Learned estimates of DFT results (not first-principles results):

Zn12BeO13 (R-3) by ML-r²SCAN+U => modulus of rigidity 47.6 GPa
LuY₂PtC (C2/m) by ML-r²SCAN => modulus of rigidity 42.4 GPa
CaZnSe₂ (P3m1) by ML-r²SCAN => modulus of rigidity 18.5 GPa
Rh₂Si₃Bi (P4̄m2) by ML-r²SCAN => modulus of rigidity 33.4 GPa
La₇Zn₃Ga₂Sn (Cmcm) by ML-r²SCAN+rVV10 => modulus of rigidity 24.0 GPa
ZrZnBi₂ (Pmmn) by ML-r²SCAN+rVV10 => modulus of rigidity 39.6 GPa
Sc₆ZnSb₂ (P6̄2m) by ML-r²SCAN+rVV10 => modulus of rigidity 46.5 GPa
VFe₃B₄ (Pmmn) by ML-r²SCAN => modulus of rigidity 187 GPa